In place of calculations or measurements, all entries below give a machine-learned model's estimate of what the named method would yield. Some random noise has been added.

Turning to rock salt-type CaO(001) coated with Cu(111), with F at an areal density of 12.5 nm^-2 at the boundary (remark: this method failed a lab check: a work of adhesion's change between two substrates), the estimated r2SCAN+rVV10 relaxed adhesion energy (work per area to split the interface, minimized over which surface keeps the impurity) amounts to about 1.4 J/m².
The work of separation after relaxation that estimated r2SCAN assigns to Sr(001)/orthorhombic perovskite-type LaScO3(100) with an amount of C equivalent to 1/2 ML between film and substrate (remark: not checked against measurements) is 0.9 J/m².
Note that the estimated r2SCAN+rVV10 work of separation for Ag(111) in contact with TiSi2(001) (C49 structure) across an interface containing F at 1/3 monolayer coverage (remark: this method has passed no lab check, and failed one on pairs that react) is 0.85 J/m².
As for ScB2(10-11) (aluminium diboride structure) covered first with Cl impurities at 1.3e15 cm⁻² and then with In(101) (remark: this method has passed no lab check, and failed one on pairs that react), the interfacial work of separation with estimated r2SCAN+rVV10 comes out at about 1.3 J/m².
If you need the work of separation (relaxed separated slabs minus the joined interface, per unit area, with the impurity on its preferred side) for a film of NiAl(110) on rock salt-type TaN(110) with B impurities at 3.7e14 cm⁻² at the interface (remark: this method has passed no lab check, and failed one on pairs that react), estimated r2SCAN+rVV10 gives about 3.4 J/m².
The table lists the estimated r2SCAN+rVV10 interfacial work of separation for Au(111) on LiNbO3(11-20) (lithium niobate structure) with Zr at a coverage of 0.82 ML between them (remark: this method failed a lab check: a work of adhesion's change between two substrates) as 2.6 J/m².
Within estimated r2SCAN+rVV10, the interfacial work of separation for the Pd(001)/tungsten carbide-type MoC(10-10) stack with 13.6 atoms of F per square nanometre between the layers (remark: this method has passed no lab check, and failed one on pairs that react) comes to 0.2 J/m².
The relaxed film-substrate work of separation for Nb(110)/FeB-type HfSi(210) with an amount of F equivalent to 0.64 ML between film and substrate (remark: this method has passed no lab check, and failed one on pairs that react), according to estimated r2SCAN+rVV10, is 1.43 J/m².
Entry for Be(0001) on YB2(10-11) (aluminium diboride structure) with 6.3 atoms/nm² of B between them (remark: this method has passed no lab check, and failed one on pairs that react): estimated r2SCAN+rVV10 separation energy per unit area (after relaxation, impurity kept on the side that minimizes the energy) = 2.4 J/m2.
Going by estimated r2SCAN+rVV10, the relaxed separation energy per unit area for the Pt(001)/fluorite-type SrF2(111) interface with 7.0 Si atoms per square nanometre (remark: this method failed a lab check: a work of adhesion's change between two substrates) should be about 0.8 J/m².
Going by estimated r2SCAN, the work of separation (relaxed separated slabs minus the joined interface, per unit area, with the impurity on its preferred side) for the Au(001)/α-MoB-type WB(112) interface after the addition of 11.7 atoms of C per square nanometre (remark: not checked against measurements) should be 0.90 J/m².
For reference, the estimated r2SCAN+rVV10 relaxed separation energy per unit area for the Au(111)-on-C40-type VSi2(0001) interface carrying a sheet density of 1.9e14 H atoms per cm² (remark: this method has passed no lab check, and failed one on pairs that react) is 2.4 J/m2.
For an overlayer of CuPd(110) on SiO2(111) (α-cristobalite structure) with O at 0.61 monolayer coverage at the buried interface (remark: this method failed a lab check: a work of adhesion's change between two substrates), the work of separation (relaxed separated slabs minus the joined interface, per unit area, with the impurity on its preferred side) at the estimated r2SCAN+rVV10 level of theory is 0.77 J/m².
The short answer is that the estimated r2SCAN+rVV10 relaxed work of separation (impurity left on the energetically preferred surface) for Sn(100) bonded to AlF3(01-12) (rhombohedral trifluoride structure) with F at a dose of 6.2e14 cm^-2 in between (remark: this method failed a lab check: a work of adhesion's change between two substrates) is 0.99 J/m2.
The film-substrate work of separation (including relaxation, with the impurity remaining on the surface where it is more stable) that estimated r2SCAN+rVV10 assigns to the Tl(0001)-on-B-ended W2B(001) (CuAl2 structure) interface carrying a sheet density of 9.7e14 Cl atoms per cm² (remark: this method has passed no lab check, and failed one on pairs that react) is about 0.2 J/m2.
For ζ-Fe2N-type W2C(111) covered first with Ti at an areal density of 10.9 nm^-2 and then with Sb(0001) (remark: not checked against measurements), the work of separation (relaxed separated slabs minus the joined interface, per unit area, with the impurity on its preferred side) at the estimated r2SCAN level of theory is 2.62 J/m².
When the W(110)/Fe2P-type Pd2Si(11-21) boundary decorated with 3.8 atoms/nm² of P (remark: this method has passed no lab check, and failed one on pairs that react) is treated with estimated r2SCAN+rVV10, the relaxed adhesion energy (work per area to split the interface, minimized over which surface keeps the impurity) is about 2.47 J/m².
